Compound, Symmetry, System, Theory, Frequency below which heat is carried (50%) [cm-1]
NiKH₃, No. 221, temp. 300 K, ML-r²SCAN, 114
CdSrP₂O₇, No. 5, temp. 300 K, ML-r²SCAN, 57.1
ordered LiYTe₀.₂₅Se₀.₇₅S, No. 4, temp. 300 K, ML-r2SCAN+rVV10, 44.2
CdBa₂GeS₄, No. 31, temp. 300 K, ML-r²SCAN, 32.1
LaTbSe2F2, R3m, at 300 K, ML-r²SCAN, 55.8
K2Ga2O(BO3)2, P321, at 300 K, ML-r²SCAN, 46.3
CuTaO2, P21, at 300 K, ML-r²SCAN, 55.1
Na14Ca2O9, P-3, at 300 K, ML-r²SCAN, 59.6
Ga₂CdZn₂Al₄O₁₂, No. 82, temp. 300 K, ML-r²SCAN, 53.2
Ba₆Te₃SeS₂, No. 12, temp. 300 K, ML-r2SCAN+rVV10, 37.8
BiNaSe₂, No. 166, temp. 300 K, ML-r2SCAN+rVV10, 43.2
Pb₄SnTi₇O₂₀, No. 59, temp. 300 K, ML-r²SCAN, 73.0
ScCu₄AlO₁₇P₄, No. 90, temp. 300 K, ML-r²SCAN, 53.5
BaCaMgP2, Cmc21, at 300 K, ML-r2SCAN+rVV10, 45.5
RuCaTeO₆, No. 149, temp. 300 K, ML-r²SCAN, 74.0
HgDy₂O₄, No. 12, temp. 300 K, ML-r²SCAN, 43.3
Ba2YNbO6, P213, at 300 K, ML-r²SCAN, 70.0
W₂RhFeO₈, No. 121, temp. 300 K, ML-r2SCAN+U, 67.1
AgBaP, No. 194, temp. 300 K, ML-r2SCAN+rVV10, 55.3
C₁₃H₁₄N₂O₆, No. 12, temp. 300 K, ML-r²SCAN, 52.8
Sn₅O₆, No. 14, temp. 300 K, ML-r2SCAN+rVV10, 37.6
Ca4HfAs4, P42/nmc, at 300 K, ML-r2SCAN+rVV10, 39.6
PdCdSe₂, No. 115, temp. 300 K, ML-r2SCAN+rVV10, 31.4
ZnSiSbAs, No. 24, temp. 300 K, ML-r2SCAN+rVV10, 43.0